Estimated by a model fitted to DFT

Formula & Method & Remark & Work of separation [J m-2] \\
\hline
CsGeI$_{3}$(11$\bar{2}$0) on ZnTe(110) & ML-predicted r2SCAN+rVV10 & - & 0.3 \\
Cu$_{3}$Au(111)/TiN(001) interface & ML-predicted r2SCAN+rVV10 & this method has passed no lab check, and failed one on pairs that react & 1.8 \\
ScPd$_{3}$(111) on In(110) & ML-predicted r2SCAN+rVV10 & - & 2.5 \\
In(001) on AgGaTe$_{2}$(101) & ML-predicted r2SCAN+rVV10 & this method failed a lab check: work of separation & 0.7 \\